Estimated by a model fitted to DFT

Q: What does surrogate DFT-HSE06 give for a boron substitutional on gallium complexed with a zinc substitutional on gallium in monoclinic Ga2O3?
A: The E_bind (positive means attraction) for neutral pair from neutral constituents is 0.44 eV.

Q: What does ML-DFT-HSE06 give for a lithium substitutional on zinc complexed with a molybdenum substitutional on zinc in ZnO (zinc oxide)?
A: The E_bind (positive means attraction) for Fermi energy at the valence band edge is 1.29 eV.

Task: estimate the ML-estimated DFT-HSE06 result for a manganese substitutional on aluminum complexed with a strontium substitutional on aluminum in alpha-Al2O3.
Answer: E_bind (positive means attraction) for Mn_Al• + Sr_Al× ⇌ (Mn_Al-Sr_Al)• 1.06 eV

Q: What does ML-estimated DFT-HSE06 give for Al on Hf's site next to interstitial Hf in monoclinic HfO2 (space group P21/c)?
A: The E_bind (positive means attraction) for Al_Hf′ + Hf_i′ ⇌ (Al_Hf-Hf_i)′′ is 0.73 eV.

Task: estimate the estimated DFT-HSE06 result for a barium substitutional on yttrium complexed with an iron interstitial in cubic Y2O3 (space group Ia-3).
Answer: E_bind (positive means attraction) for Ba_Y′ + Fe_i••• ⇌ (Ba_Y-Fe_i)•• 1.16 eV

Task: estimate the estimated DFT-HSE06 result for a zirconium substitutional on aluminum complexed with a carbon interstitial in AlAs (aluminum arsenide).
Answer: E_bind (positive means attraction) for Fermi energy at the valence band edge -0.14 eV

Task: estimate the ML-DFT-HSE06 result for a tin substitutional on germanium complexed with a nitrogen interstitial in zinc-blende SiGe (ordered alloy).
Answer: E_bind (positive means attraction) for Fermi energy at the valence band edge 0.19 eV

Task: estimate the surrogate DFT-HSE06 result for a hafnium substitutional on cadmium complexed with an oxygen substitutional on tellurium in CdTe (cadmium telluride).
Answer: E_bind (positive means attraction) for Fermi energy at the valence band edge 0.17 eV

Task: estimate the ML-predicted DFT-HSE06 result for an iron substitutional on zirconium complexed with a chlorine interstitial in monoclinic ZrO2 (space group P2_1/c).
Answer: E_bind (positive means attraction) for Fe_Zr× + Cl_i• ⇌ (Fe_Zr-Cl_i)• 0.78 eV

Task: estimate the surrogate DFT-HSE06 result for a gallium substitutional on lanthanum complexed with a strontium substitutional on lanthanum in hexagonal La2O3 (space group P-3m1).
Answer: E_bind (positive means attraction) for neutral pair from neutral constituents 0.39 eV

Task: estimate the estimated DFT-HSE06 result for F on N's site next to Hf on Ga's site in wurtzite GaN (space group P63mc).
Answer: E_bind (positive means attraction) for Fermi energy at the conduction band edge 0.52 eV

Task: estimate the estimated DFT-HSE06 result for an arsenic substitutional on oxygen complexed with a beryllium substitutional on silicon in zircon-type ZrSiO4.
Answer: E_bind (positive means attraction) for Fermi energy at the valence band edge 4.97 eV

Task: estimate the ML-estimated DFT-HSE06 result for a fluorine substitutional on sulfur complexed with a zirconium substitutional on molybdenum in 2H-MoS2 (space group P6_3/mmc).
Answer: E_bind (positive means attraction) for F_S• + Zr_Mo′′ ⇌ (F_S-Zr_Mo)′ 1.56 eV

Task: estimate the ML-estimated DFT-HSE06 result for a lutetium substitutional on gallium complexed with a gallium vacancy in GaAs (gallium arsenide).
Answer: E_bind (positive means attraction) for Fermi energy at mid-gap 0.31 eV

Task: estimate the ML-DFT-HSE06 result for a zirconium substitutional on cerium complexed with a carbon interstitial in ceria (CeO2).
Answer: E_bind (positive means attraction) for neutral pair from neutral constituents 0.89 eV

Q: What does ML-predicted DFT-HSE06 give for a niobium substitutional on silicon complexed with a fluorine interstitial in alpha-quartz SiO2?
A: The E_bind (positive means attraction) for Nb_Si′ + F_i′ ⇌ (Nb_Si-F_i)′′ is -0.03 eV.

Q: What does ML-DFT-HSE06 give for boron on a lattice site complexed with silicon on a lattice site in diamond (C)?
A: The E_bind (positive means attraction) for Fermi energy at mid-gap is -1.37 eV.

Q: What does ML-DFT-HSE06 give for a copper substitutional on calcium complexed with a tantalum substitutional on calcium in fluorite CaF2?
A: The E_bind (positive means attraction) for Cu_Ca′ + Ta_Ca′ ⇌ (Cu_Ca-Ta_Ca)′′ is 0.93 eV.

Q: What does ML-estimated DFT-HSE06 give for a vacancy of Ge next to interstitial Cl in diamond-cubic Ge (space group Fd-3m)?
A: The E_bind (positive means attraction) for neutral pair from neutral constituents is 2.54 eV.

Task: estimate the ML-DFT-HSE06 result for a bismuth substitutional on silicon complexed with a magnesium substitutional on silicon in 4H-SiC.
Answer: E_bind (positive means attraction) for Bi_Si• + Mg_Si′′ ⇌ (Bi_Si-Mg_Si)′ 1.01 eV

Q: What does ML-predicted DFT-HSE06 give for Ca on In's site next to In on Ga's site in CuAu-I ordered InGaAs2 (space group P-4m2) (an ordered alloy)?
A: The E_bind (positive means attraction) for Fermi energy at the conduction band edge is -0.08 eV.

Task: estimate the estimated DFT-HSE06 result for W on Si's site next to interstitial Cl in diamond cubic Si (space group Fd-3m).
Answer: E_bind (positive means attraction) for W_Si• + Cl_i• ⇌ (W_Si-Cl_i)•• 0.17 eV

Q: What does ML-predicted DFT-HSE06 give for a boron substitutional on gallium complexed with an oxygen vacancy in monoclinic InGaZnO4 (indium gallium zinc oxide) (space group P2/m) (ordered alloy)?
A: The E_bind (positive means attraction) for neutral pair from neutral constituents is 0.08 eV.

Task: estimate the surrogate DFT-HSE06 result for an aluminum substitutional on boron complexed with a tungsten substitutional on boron in h-BN.
Answer: E_bind (positive means attraction) for Fermi energy at the valence band edge 0.25 eV

Q: What does ML-estimated DFT-HSE06 give for an arsenic substitutional on nitrogen complexed with a gallium substitutional on aluminum in AlN (aluminum nitride)?
A: The E_bind (positive means attraction) for As_N× + Ga_Al× ⇌ (As_N-Ga_Al)× is 0.14 eV.

Q: What does ML-DFT-HSE06 give for a beryllium substitutional on titanium complexed with a scandium substitutional on titanium in tetragonal SrTiO3?
A: The E_bind (positive means attraction) for Be_Ti× + Sc_Ti′ + h⁺ ⇌ (Be_Ti-Sc_Ti)× is 0.43 eV.

Task: estimate the ML-estimated DFT-HSE06 result for a lanthanum substitutional on titanium complexed with a nitrogen substitutional on oxygen in anatase TiO2.
Answer: E_bind (positive means attraction) for La_Ti′ + N_O′ ⇌ (La_Ti-N_O)′′ -0.44 eV

Q: What does ML-DFT-HSE06 give for B on Si's site next to interstitial Mn in beta-Si3N4 (space group P63/m)?
A: The E_bind (positive means attraction) for Fermi energy at the conduction band edge is -0.08 eV.

Q: What does ML-DFT-HSE06 give for a silver substitutional on tin complexed with a magnesium substitutional on tin in rutile SnO2?
A: The E_bind (positive means attraction) for Ag_Sn× + Mg_Sn× ⇌ (Ag_Sn-Mg_Sn)× is 1.42 eV.

Q: What does ML-predicted DFT-HSE06 give for a silicon substitutional on germanium complexed with a carbon interstitial in α-quartz GeO2 (space group P3_121)?
A: The E_bind (positive means attraction) for Si_Ge× + C_i′′ ⇌ (Si_Ge-C_i)′′ is 0.49 eV.

Task: estimate the ML-DFT-HSE06 result for a nitrogen substitutional on oxygen complexed with a fluorine interstitial in monoclinic HfZrO4 (hafnium zirconium oxide) (space group Pc) (ordered alloy).
Answer: E_bind (positive means attraction) for N_O•••• + F_i× ⇌ (N_O-F_i)•••• 1.99 eV

Task: estimate the surrogate DFT-HSE06 result for a zirconium substitutional on boron complexed with a lithium interstitial in zinc-blende BAs.
Answer: E_bind (positive means attraction) for Zr_B• + Li_i• + 2 e⁻ ⇌ (Zr_B-Li_i)× 0.31 eV